Estimates, from a fitted model

Columns: ML-estimated coefficient of linear thermal expansion [ppm/K]; ML-estimated indentation hardness [gigapascals]; ML-estimated energy of formation [eV/atom]
NdSBrO4 [P2_1/c] = 17, 2.58, -2.43
Ba2WO6 = 13, 4.23, -2.73
Pt0.9Ir0.1 [Fm-3m] = 9, 0.98, 0.05
Lu3AlFe3Ni12Au3 = 12, 4.61, -0.36
Pr2Gd3Ga3O12 = 8, 8.6, -3.23
RbSc(WO4)2 = 10, 4.42, -2.62
Fe0.9934Ti0.0018Mn0.0028S0.9419Te0.0601 = 16, 2.69, -0.52
LiTmIn [P-6m2] = 18, 2.16, -0.43
Zr0.8TiNi0.2F6.5 = 4.7, 4.96, -3.65
Nd2CoRuO6 = 10, 9.8, -2.55
BaSi2FeO6 = 10, 7.2, -2.94
K3Ti6Nb2Bi3O23 = 7.6, 5.3, -2.69
Ti6SnSiC4 = 9, 3.80, -0.87
EuTe3 = 18, 1.24, -0.98
CeSrO3Cl = 13, 4.59, -3.28
Nb2S5 = 11, 3.67, -0.98
SbN2 = 12, 5.9, 0.51
AgCaF3 = 21, 1.49, -2.93
CoSbPt = 13, 3.88, -0.31
Cs2P4O11 = 23, 3.11, -2.48
RbSnPO5 = 9, 5.1, -2.39
Nd3SbS7 = 13, 2.97, -1.73
SrSiSO5 [C2/c] = 14, 4.97, -2.65
Tb2CdO4 [Fd-3m] = 6.6, 6.6, -3.12